Estimated by a model fitted to DFT

Q: What does ML-r2SCAN+rVV10 give for Ti(0001)/fluorite-structured CaF₂(110) (remark: this method failed a lab check: a work of adhesion's change between two substrates)?
A: The work of separation is 0.97 J/m².

Task: estimate the ML-r2SCAN+rVV10 result for Fm3̄m Au(111) deposited on P4₂/mmc PtS(101) (remark: this method failed a lab check: work of separation).
Answer: work of separation 1.49 J/m²

Q: What does ML-r2SCAN+rVV10 give for Pnma TcP₃(100) deposited on I4₁/a CaMoO₄(101)?
A: The work of separation is 0.5 J/m².

Task: estimate the ML-r2SCAN+rVV10 result for P6̄m2 MoP(101̄0) deposited on P6₃/m PrBr₃(101̄0) (remark: this method failed a lab check: work of separation).
Answer: work of separation 0.24 J/m²

Task: estimate the ML-r2SCAN+rVV10 result for R3̄m AgInO₂(011̄2) deposited on R3̄ Y₆WO₁₂(011̄2).
Answer: work of separation 1.11 J/m²

Q: What does ML-r2SCAN+rVV10 give for P6̄2m TaN(101̄0) deposited on I4̄2d MgSiAs₂(100) (remark: this method failed a lab check: work of separation)?
A: The work of separation is 3.01 J/m².

Q: What does ML-r2SCAN+rVV10 give for Sn(100)/scheelite-structured LiYF₄(112) (remark: this method failed a lab check: a work of adhesion's change between two substrates)?
A: The work of separation is 0.28 J/m².

Q: What does ML-r2SCAN+rVV10 give for P3̄m1 Sb₂Te(0001) deposited on P3̄m1 ZrSe₂(0001) (remark: this method failed a lab check: work of separation)?
A: The work of separation is 0.28 J/m².

Q: What does ML-r2SCAN+rVV10 give for Fm-3m InTe(100) on Fm-3m RbF(100) (remark: this method failed a lab check: work of separation)?
A: The work of separation is 0.3 J/m².

Q: What does ML-r2SCAN+rVV10 give for Pm-3m ZrRu(100) on P212121 Ag2SiO3(001) (remark: this method failed a lab check: work of separation)?
A: The work of separation is 3.58 J/m².

Task: estimate the ML-r2SCAN+rVV10 result for Pm3̄m BaMoO₃(111) deposited on P6₂22 TaGe₂(0001).
Answer: work of separation 2.93 J/m²

Q: What does ML-r2SCAN+rVV10 give for Fm3̄m GeTe(100) deposited on F4̄3m ZnS(110)?
A: The work of separation is 0.28 J/m².

Task: estimate the ML-r2SCAN+rVV10 result for Fm3̄m NiSi₂(111) deposited on Cmce Ga(001).
Answer: work of separation 1.51 J/m²

Task: estimate the ML-r2SCAN+rVV10 result for Cmcm ScSi(010) deposited on P6̄2m CaAgP(101̄0) (remark: this method failed a lab check: work of separation).
Answer: work of separation 1.92 J/m²

Q: What does ML-r2SCAN+rVV10 give for P6/mmm TaB₂(0001) deposited on Pm3̄m ScRh₃(111)?
A: The work of separation is 5.38 J/m².

Task: estimate the ML-r2SCAN+rVV10 result for Fm3̄m CoSi₂(110) deposited on Pnma NdRhO₃(100) (remark: this method failed a lab check: work of separation).
Answer: work of separation 3.14 J/m²

Task: estimate the ML-r2SCAN+rVV10 result for P6/mmm TiB2(10-12) on Im-3m Li(100).
Answer: work of separation 2.61 J/m²

Task: estimate the ML-r2SCAN+rVV10 result for Fd3̄m LiZn(100) deposited on P4/mmm SrNb₄O₆(001).
Answer: work of separation 1.54 J/m²

Task: estimate the ML-r2SCAN+rVV10 result for Pm-3m MgAu(111) on P6/mmm YSi2(10-11).
Answer: work of separation 1.71 J/m²

Q: What does ML-r2SCAN+rVV10 give for I4/mmm In(101) deposited on Fm3̄m LiF(100) (remark: this method failed a lab check: work of separation)?
A: The work of separation is 0.26 J/m².

Task: estimate the ML-r2SCAN+rVV10 result for P6₃/mmc C(0001) deposited on Cmcm VB(111).
Answer: work of separation 0.31 J/m²

Q: What does ML-r2SCAN+rVV10 give for Pb(001) on BaF2(110) (fluorite structure) (remark: this method failed a lab check: a work of adhesion's change between two substrates)?
A: The work of separation is 0.27 J/m².

Task: estimate the ML-r2SCAN+rVV10 result for Pmmn CuTe(001) deposited on Immm V₃B₄(001).
Answer: work of separation 2.07 J/m²

Task: estimate the ML-r2SCAN+rVV10 result for Pm-3m Ni3Ge(110) on Pnma Ni2Si(001).
Answer: work of separation 5.51 J/m²

Task: estimate the ML-r2SCAN+rVV10 result for Pm-3m TiRe(110) on Pm-3m ThTe(100).
Answer: work of separation 3.84 J/m²

Q: What does ML-r2SCAN+rVV10 give for P6̄m2 MoC(101̄0) deposited on Pm3̄m SrTiO₃(110) (remark: this method failed a lab check: work of separation)?
A: The work of separation is 1.31 J/m².

Task: estimate the ML-r2SCAN+rVV10 result for P6₃/mcm Nb₅N₆(101̄0) deposited on Fd3̄m Bi₂Ir₂O₇(100).
Answer: work of separation 3.31 J/m²

Q: What does ML-r2SCAN+rVV10 give for R3̄m RbLuO₂(0001) deposited on Pbcm TlF(001)?
A: The work of separation is 0.26 J/m².

Q: What does ML-r2SCAN+rVV10 give for P6/mmm MgB₂(101̄0) deposited on R3̄m Sb₂Te₂Se(0001) (remark: this method failed a lab check: work of separation)?
A: The work of separation is 0.88 J/m².

Q: What does ML-r2SCAN+rVV10 give for Pm3̄m SrHg(110) deposited on Fddd SrN₆(113) (remark: this method failed a lab check: work of separation)?
A: The work of separation is 0.69 J/m².

Q: What does ML-r2SCAN+rVV10 give for C2/m NbAs₂(201̄) deposited on P3̄m1 Ag₂BaS₂(101̄1) (remark: this method failed a lab check: work of separation)?
A: The work of separation is 0.88 J/m².

Task: estimate the ML-r2SCAN+rVV10 result for Pmn2₁ WTe₂(001) deposited on P3̄m1 ZrTe₂(0001).
Answer: work of separation 0.3 J/m²